Task: estimate the ML-r2SCAN result for SiGaWOx glass (Si:Ga:W = 59:31:10) (remark: a learned potential made the glass).
Answer: total dielectric constant (electronic + ionic) 5.49

Q: What does ML-r2SCAN give for amorphous Si70Hf30 oxide (remark: a learned potential made the glass)?
A: The total dielectric constant (electronic + ionic) is 6.33.

Task: estimate the ML-r2SCAN result for InWSnOx glass (In:W:Sn = 53:42:5) (remark: a learned potential made the glass).
Answer: total dielectric constant (electronic + ionic) 13.6

Task: estimate the ML-r2SCAN result for amorphous Ge59Si9Se32 (remark: a learned potential made the glass).
Answer: total dielectric constant (electronic + ionic) 18.8

Task: estimate the ML-r2SCAN result for ZnSiHfOx glass (Zn:Si:Hf = 87:8:5) (remark: a learned potential made the glass).
Answer: total dielectric constant (electronic + ionic) 12.2

Q: What does ML-r2SCAN give for titanium tellurium oxide glass (Te/(Ti+Te) = 0.35) (remark: a learned potential made the glass)?
A: The total dielectric constant (electronic + ionic) is 26.2.

Task: estimate the ML-r2SCAN result for SiTiAlOx glass (Si:Ti:Al = 41:31:28) (remark: a learned potential made the glass).
Answer: total dielectric constant (electronic + ionic) 8.2

Q: What does ML-r2SCAN give for silicon germanium oxide glass (Ge/(Si+Ge) = 0.49) (remark: a learned potential made the glass)?
A: The total dielectric constant (electronic + ionic) is 4.56.

Q: What does ML-r2SCAN give for Si0.333C0.667:H glass (22 at.% H, mass density 1.862 g cm⁻³) (remark: a learned potential made the glass)?
A: The total dielectric constant (electronic + ionic) is 7.8.

Q: What does ML-r2SCAN give for SiAlTiOx glass (Si:Al:Ti = 61:30:9) (remark: a learned potential made the glass)?
A: The total dielectric constant (electronic + ionic) is 5.38.

Task: estimate the ML-r2SCAN result for Co–C–N glass (79 at.% Co, 12 at.% C and 9 at.% N, mass density 2.450 g cm⁻³) (remark: a learned potential made the glass).
Answer: total dielectric constant (electronic + ionic) 14.8

Q: What does ML-r2SCAN give for HfTaAlOx glass (Hf:Ta:Al = 44:30:26) (remark: a learned potential made the glass)?
A: The total dielectric constant (electronic + ionic) is 16.1.

Q: What does ML-r2SCAN give for amorphous Ni60Hf40 oxide (remark: a learned potential made the glass)?
A: The total dielectric constant (electronic + ionic) is 16.4.

Q: What does ML-r2SCAN give for silicon titanium oxide glass (Ti/(Si+Ti) = 0.29) (remark: a learned potential made the glass)?
A: The total dielectric constant (electronic + ionic) is 6.00.

Q: What does ML-r2SCAN give for yttrium scandium oxide glass (Sc/(Y+Sc) = 0.41) (remark: a learned potential made the glass)?
A: The total dielectric constant (electronic + ionic) is 19.2.

Task: estimate the ML-r2SCAN result for NbSrOx glass (Nb:Sr = 86:14) (remark: a learned potential made the glass).
Answer: total dielectric constant (electronic + ionic) 22.1